# Output of a DFT surrogate for real and hypothetical materials (not first-principles results)

C10H12BrNO2 [P2_1]; ML-r²SCAN shifted to the HSE06 gap; energy at which direct absorption first reaches 1 per micrometre: 4.76 eV
Cu2(CrO4)3 [I4_1/amd]; ML-r²SCAN shifted to the HSE06 gap; energy at which direct absorption first reaches 1 per micrometre: 1.99 eV